Approximate values from a learned model.

With ML-r2SCAN+rVV10, we obtain for ZnGaSnSb$_{3}$ (I4mm, no. 107) a ρλ along the most favorable axis of 163 ×10⁻¹⁶ Ω m².